Pd2YSi2 (space group I4/mmm) by ML-r²SCAN (remark: without LO-TO splitting) → ω_max(Γ) 441 cm⁻¹
PtAlHf2 (space group P21/m) by ML-r²SCAN (remark: without LO-TO splitting) → ω_max(Γ) 314 cm⁻¹
Rh3Ta (space group I4/mmm) by ML-r²SCAN (remark: without LO-TO splitting) → ω_max(Γ) 221 cm⁻¹
SnMgGeO5 (space group P312) by ML-r²SCAN (remark: without LO-TO splitting) → ω_max(Γ) 807 cm⁻¹
Ga2Pd2Y (space group I4/mmm) by ML-r²SCAN (remark: without LO-TO splitting) → ω_max(Γ) 226 cm⁻¹
RhLiNa2H4 (space group I4/mmm) by ML-r²SCAN (remark: without LO-TO splitting) → ω_max(Γ) 1890 cm⁻¹
CuMnV4O12 (space group C2) by ML-r²SCAN+U (remark: without LO-TO splitting) → ω_max(Γ) 966 cm⁻¹
AlNaSiO4 (space group P2_1/m) by ML-PBEsol+U (remark: without LO-TO splitting) → ω_max(Γ) 1032 cm⁻¹
Al5Ir6B2 (space group P-62m) by ML-r²SCAN (remark: without LO-TO splitting) → ω_max(Γ) 680 cm⁻¹
B2CO (space group P-4m2) by ML-r²SCAN (remark: without LO-TO splitting) → ω_max(Γ) 1138 cm⁻¹
C13H13AgN4O3S (space group P-1) by ML-r²SCAN (remark: without LO-TO splitting) → ω_max(Γ) 3324 cm⁻¹
SbIn2SnF6 (space group R3) by ML-r²SCAN+U (remark: without LO-TO splitting) → ω_max(Γ) 434 cm⁻¹
Pr2OSeF2 (space group P6_3/m) by ML-r²SCAN (remark: without LO-TO splitting) → ω_max(Γ) 491 cm⁻¹
AlCe2 (space group P6_3/mmc) by ML-r²SCAN (remark: without LO-TO splitting) → ω_max(Γ) 209 cm⁻¹
Np2Li6RbO9 (space group P2_1) by ML-r²SCAN (remark: without LO-TO splitting) → ω_max(Γ) 746 cm⁻¹
AlNi4La (space group P-6m2) by ML-r²SCAN+rVV10 (remark: without LO-TO splitting) → ω_max(Γ) 366 cm⁻¹
Ca3HfTi2Si3O15 (space group C2/c) by ML-PBE0 (remark: without LO-TO splitting) → ω_max(Γ) 1033 cm⁻¹
IrMnF6 (space group R-3) by ML-r²SCAN+U (remark: without LO-TO splitting) → ω_max(Γ) 590 cm⁻¹
MgCoF5 (space group C2/c) by ML-r²SCAN+U (remark: without LO-TO splitting) → ω_max(Γ) 641 cm⁻¹
CuGa2ZnF9 (space group Pmmn) by ML-r²SCAN (remark: without LO-TO splitting) → ω_max(Γ) 604 cm⁻¹
Zn5La3SbS4O8 (space group P31c) by ML-r²SCAN (remark: without LO-TO splitting) → ω_max(Γ) 635 cm⁻¹
Nb24As2O41 (space group P222) by ML-r²SCAN (remark: without LO-TO splitting) → ω_max(Γ) 760 cm⁻¹
Rh4Cu3YO12 (space group Im-3) by ML-r²SCANh (remark: without LO-TO splitting) → ω_max(Γ) 665 cm⁻¹
Zr3Ba2O8 (space group C2/m) by ML-r²SCAN (remark: without LO-TO splitting) → ω_max(Γ) 644 cm⁻¹
GdAg3Te3 (space group R-3) by ML-r²SCAN (remark: without LO-TO splitting) → ω_max(Γ) 140 cm⁻¹
Ca3Te2N6O24 (space group Pa-3) by ML-r²SCAN (remark: without LO-TO splitting) → ω_max(Γ) 1442 cm⁻¹
NbNa3SeS3 (space group P-43m) by ML-r²SCAN+rVV10 (remark: without LO-TO splitting) → ω_max(Γ) 418 cm⁻¹
H18C6S5Br6Cl2 (space group R3m) by ML-r²SCAN+rVV10 (remark: without LO-TO splitting) → ω_max(Γ) 3027 cm⁻¹
RuKF6 (space group R-3) by ML-r²SCAN (remark: without LO-TO splitting) → ω_max(Γ) 663 cm⁻¹
Co2VCa5GeP6 (space group I4/mmm) by ML-r²SCAN (remark: without LO-TO splitting) → ω_max(Γ) 401 cm⁻¹
Cs2Rb3KNb2O8 (space group P1) by ML-PBE0 (remark: without LO-TO splitting) → ω_max(Γ) 845 cm⁻¹
Ni7Li6 (space group R-3m) by ML-r²SCAN (remark: without LO-TO splitting) → ω_max(Γ) 408 cm⁻¹